- ordered Al0.5In0.5 (Pm-3m, No. 221): ML-r2SCAN unscreened plasma energy of free electrons 10.3 eV
- Pd3NiYLa3C4 (Cmcm, No. 63): ML-r2SCAN unscreened plasma energy of free electrons 2.5 eV